Estimates, from a fitted model

For each compound: ML-estimated volume per atom [Å³]; ML-estimated thermal conductivity [W m⁻¹ K⁻¹]; ML-estimated α_L [10⁻⁶/K]
Au6PdH6: 11.88 30.2 20.8
RbLa2F7: 16.47 2.14 18.6
Au2Cu3N6O21: 13.63 1.98 23.4
P-1 Ti2MnSeO7: 12.68 1.75 9.2
Ce0.9Dy0.1O2: 13.30 7.9 11.3
AgHo2KSe4: 26.2 1.24 14.4
N2Nd4O3: 16.49 2.27 9.9
P21/c Cl6CuO8P6Se4: 22.2 1.79 21.7
Mn2DySr3O9: 12.71 1.71 11.0
Ag44Sr7As23: 20.0 5.5 21.2
BiFe: 20.6 7.4 17.1
LiDyH2C2SO9: 11.07 1.60 18.7
ZnPt0.98Mn0.02: 14.24 109 13.0
TlAlCsF6: 16.36 1.28 19.7
Rb3N: 44.1 1.26 39.9
Al0.75La0.25H0.92I2: 33.4 1.14 26.5
P21/c SiP2H18C6O2Br4: 13.23 1.44 30.3
Fe3KP3O10F4: 12.99 3.42 11.3
EuLa3B4O12: 12.19 3.47 8.4
Hg2As3H6C2PO11: 12.68 0.88 24.8
Ga3RbS2O6F6: 14.00 1.88 20.8
V0.96Mn0.04F3: 12.81 3.50 22.2
V2Li16N8S: 9.93 4.17 19.3
Ba2GeN: 28.5 1.15 16.2
KB3H12Pb2: 12.48 1.37 30.7
CoGaBaF7: 13.27 1.53 17.1
P21/m SbBiF8: 15.12 1.04 20.8
SeGeO4: 13.64 4.16 15.5
AgH4BaOF3: 11.81 0.82 24.4
AlMgLaO4: 11.36 4.25 9.6
Ba4YPb3O12: 15.95 1.57 10.5
Ga2H5C3Cl2O2F5: 13.02 1.76 24.5